Surrogate-model predictions

interface between Zr(0001) and Mo-terminated Mo₂B(001) by ML-predicted r2SCAN+rVV10 (remark: this method has passed no lab check, and failed one on pairs that react) -> work of separation 4.61 J/m²
HfSe₂(0001) [P3̄m1] grown on GaN(100) [F4̄3m] by ML-predicted r2SCAN+rVV10 -> work of separation 0.57 J/m²
TmAu(110) [Pm3̄m] grown on FeRh(110) [Pm3̄m] by ML-predicted r2SCAN+rVV10 -> work of separation 3.11 J/m²
Nb(111) [Im3̄m] grown on TbMg(111) [Pm3̄m] by ML-predicted r2SCAN+rVV10 -> work of separation 2.74 J/m²
W(110) [Im3̄m] grown on SnS₂(0001) [P3̄m1] by ML-predicted r2SCAN+rVV10 (remark: this method failed a lab check: work of separation) -> work of separation 3 J/m²
ZrSiS(001) [P4/nmm] grown on Ba₃W₂O₉(011̄2) [R3̄c] by ML-predicted r2SCAN+rVV10 (remark: this method failed a lab check: work of separation) -> work of separation 0.6 J/m²
Cu(100) [Fm3̄m] grown on CrB(010) [Cmcm] by ML-predicted r2SCAN+rVV10 -> work of separation 3.55 J/m²
Pm-3m Cu3Au(111) on Pm-3m VIr3(100) by ML-predicted r2SCAN+rVV10 -> work of separation 4.19 J/m²
Cu(111) [Fm3̄m] grown on TiH₂(101) [I4/mmm] by ML-predicted r2SCAN+rVV10 -> work of separation 2.33 J/m²
Cmmm Nb5B6(010) on P63/mmc Ti2GaC(10-10) by ML-predicted r2SCAN+rVV10 -> work of separation 4.13 J/m²
Cr₂AlC(0001) [P6₃/mmc] grown on CaZnF₄(112) [I4₁/a] by ML-predicted r2SCAN+rVV10 (remark: this method failed a lab check: work of separation) -> work of separation 1.59 J/m²
GdScO₃(100) [Pnma] grown on CdTe(110) [F4̄3m] by ML-predicted r2SCAN+rVV10 -> work of separation 0.45 J/m²